Estimates, from a fitted model

compound | ML-estimated lattice constant a [Angstrom]
Pr3Ni11B4 (praseodymium nickel boride) [P6/mmm] is 4.893
Mn2Ge3Fe3O12 [Ia-3d] is 11.37
Zr-Sc-Al compound Zr0.84Sc0.16Al3 [I4/mmm] is 4.438
SmSi2Ni4 [I4/mmm] is 6.49
MnSiNi2 [Fm-3m] is 5.943
SmIrP (samarium iridium phosphide) [I4_1md] is 4.086
SbTe3As [R-3] is 4.519
DyCrSi [P63/mmc] is 4.047
GdLiCdAs2 (gadolinium lithium cadmium arsenide) [P-3m1] is 4.421
TlGa2S2 (thallium gallium sulfide) [I4/mmm] is 4.318
Zr-Pb compound Zr8Pb3 [R-3m] is 6.018
Al-Hf-Pt compound Al2Hf3Pt6 [Im-3m] is 8.85
BaH3KPd [P63/mmc] is 5.305
KCoP2.85As0.15O9 [P-6c2] is 7.38
Zn3Si5 [P6122] is 6.35
Ti0.53Nb0.47N (titanium niobium nitride) [Fm-3m] is 4.342
AgErO3 (silver erbium oxide) [R-3] is 6.74
CsMn0.8Zn0.2FeF6 [Fd-3m] is 10.48